Learned estimates of DFT results (not calculations):

ML-r2SCAN meta-GGA gives YTiZn4 (F-43m, no. 216) a formation energy of -0.29 eV per atom.
ML-r2SCAN meta-GGA predicts that PtSbS (P2_13, no. 198) has a formation energy of -0.44 eV per atom.